Machine-learning estimates, not calculations

Calculations on Mn migration by the interstitial mechanism in AlN (P63mc) (wurtzite, charge +1) with ML-estimated DFT-r2SCAN yield a migration barrier of 2.65 eV.
With ML-predicted DFT-r2SCAN, we obtain for Ga migration by the interstitial mechanism in LiTaO3 (R3c) (rhombohedral, charge +3) a migration barrier of 1.94 eV.
Calculations on P on N's site next to Y on Ga's site in wurtzite GaN (P63mc) with estimated DFT-HSE06 yield a binding energy (positive if they attract) (Fermi level at the valence band's top) of 0.24 eV.
Calculations on a pair made of a Fe substitutional on Sn and a Sn self-interstitial in rutile tin dioxide with ML-estimated DFT-HSE06 yield a binding energy (positive if they attract) (Fermi level at the valence band's top) of 0.05 eV.
Calculations on Sr on Si's site next to interstitial Cr in alpha-quartz SiO2 (P3221) with ML-estimated DFT-HSE06 (remark: shallow levels aren't counted) yield a transition level above valence band (0/-1) of 3.61 eV.
Calculations on a pair made of interstitial Cl and interstitial Cr in 4H-silicon carbide with surrogate DFT-HSE06 (remark: shallow levels aren't counted) yield a transition level above valence band (+1/0) of 2.24 eV.
With ML-predicted DFT-HSE06, we obtain for a pair made of an Ag substitutional and interstitial Be in diamond cubic silicon (remark: shallow levels aren't counted) a transition level below conduction band (0/-1) of 0.26 eV.
With ML-predicted DFT-HSE06, we obtain for K on In's site next to Zn on In's site in bixbyite In2O3 (Ia-3) a binding energy (positive if they attract) (K_In(-2) + Zn_In(-1) → K_In–Zn_In(-3)) of -0.51 eV.
Calculations on a pair made of a Ge substitutional on La and a Te substitutional on O in A-lanthana with surrogate DFT-HSE06 yield a binding energy (positive if they attract) (between neutral defects) of 1.37 eV.
With ML-estimated DFT-HSE06, we obtain for a pair made of an Al substitutional on Hf and interstitial Cu in monoclinic hafnia (remark: shallow levels aren't counted) a transition level above valence band (+1/0) of 2.87 eV.
Calculations on a pair made of a Li substitutional on Zr and an O self-interstitial in monoclinic zirconium dioxide (P2_1/c) with ML-DFT-HSE06 yield a binding energy (positive if they attract) (Li_Zr(-3) + O_i(0) → Li_Zr–O_i(-3)) of 0.68 eV.
Calculations on S on P's site next to Zr on Ga's site in zinc-blende GaP (F-43m) with ML-predicted DFT-HSE06 yield a binding energy (positive if they attract) (S_P(+1) + Zr_Ga(+1) → S_P–Zr_Ga(+2)) of -0.32 eV.
With ML-estimated DFT-HSE06, we obtain for a pair made of a Cu substitutional on Al and a Zr substitutional on Al in alpha-aluminum oxide a binding energy (positive if they attract) (Cu_Al(+1) + Zr_Al(+1) → Cu_Al–Zr_Al(+2)) of -0.08 eV.
Calculations on diffusion of C-site Cd via C vacancies in diamond-cubic carbon (charge state 0) with ML-DFT-HSE06 yield a migration barrier of 9.68 eV.
Calculations on Br diffusing interstitially in garnet YAG (charge state +1) with ML-DFT-r2SCAN yield a migration barrier of 1.06 eV.
With ML-estimated DFT-HSE06, we obtain for a pair made of a P substitutional on Hf and a W substitutional on Si in hafnon (hafnium silicate) (remark: shallow levels aren't counted) a transition level above valence band (0/-1) of 4.61 eV.
With ML-predicted DFT-HSE06, we obtain for Zr on B's site next to interstitial O in BN (F-43m) a binding energy (positive if they attract) (Fermi level at mid-gap) of 1.01 eV.
Calculations on a pair made of a Mo substitutional on Ga and a Zr substitutional on Ga in β-gallium(III) oxide (C2/m) with ML-predicted DFT-HSE06 yield a binding energy (positive if they attract) (Mo_Ga(+1) + Zr_Ga(+1) → Mo_Ga–Zr_Ga(+2)) of -0.3 eV.
Calculations on a pair made of a Li substitutional on Zn and a Sn substitutional on Zn in zincblende zinc selenide (F-43m) with surrogate DFT-HSE06 (remark: shallow levels aren't counted) yield a transition level below conduction band (+1/-1) of 0.47 eV.
Calculations on a pair made of a La substitutional on Si and a Sb substitutional on Si in β-silicon nitride with ML-DFT-HSE06 yield a binding energy (positive if they attract) (Fermi level at the conduction band's bottom) of -0.87 eV.
With estimated DFT-r2SCAN, we obtain for Ru migration by the interstitial mechanism in MoS2 (P63/mmc) (bulk 2H, charge +2) a migration barrier of 1.3 eV.
With ML-estimated DFT-HSE06, we obtain for a pair made of a Be substitutional on Zn and a Zr substitutional on In in monoclinic InGaZnO4 (IGZO) (P2/m) (ordered arrangement of the alloy atoms) a binding energy (positive if they attract) (between neutral defects) of 0.08 eV.
Calculations on a pair made of a Mo substitutional on Al and interstitial N in zincblende aluminum arsenide (F-43m) with ML-estimated DFT-HSE06 (remark: shallow levels aren't counted) yield a transition level below conduction band (0/-1) of 0.39 eV.
With estimated DFT-HSE06, we obtain for a pair made of an Ag substitutional on Zn and interstitial Be in wurtzite zinc oxide (P6_3mc) a binding energy (positive if they attract) (Fermi level at mid-gap) of 1.71 eV.
Calculations on a pair made of a Ba substitutional on Mg and a Ga substitutional on Mg in rocksalt magnesium oxide with estimated DFT-HSE06 yield a binding energy (positive if they attract) (Ba_Mg(+1) + Ga_Mg(+1) → Ba_Mg–Ga_Mg(+2)) of -0.05 eV.
With ML-predicted DFT-HSE06, we obtain for Ge on W's site next to Zr on W's site in 2H-WSe2 (P63/mmc) a binding energy (positive if they attract) (Ge_W(0) + Zr_W(0) → Ge_W–Zr_W(0)) of 0.12 eV.
With surrogate DFT-HSE06, we obtain for a pair made of a B substitutional on Ti and a F substitutional on O in rutile titanium dioxide a binding energy (positive if they attract) (B_Ti(-1) + F_O(+1) → B_Ti–F_O(0)) of 0.31 eV.
Calculations on a pair made of a B substitutional on Si and a Li substitutional on Si in zincblende Si0.5Ge0.5 (ordered arrangement of the alloy atoms) with surrogate DFT-HSE06 yield a binding energy (positive if they attract) (Fermi level at the conduction band's bottom) of -0.72 eV.
Calculations on a pair made of a Mo substitutional on La and a vacant O site in rhombohedral LAO with ML-DFT-HSE06 (remark: shallow levels aren't counted) yield a transition level above valence band (+5/+4) of 1.68 eV.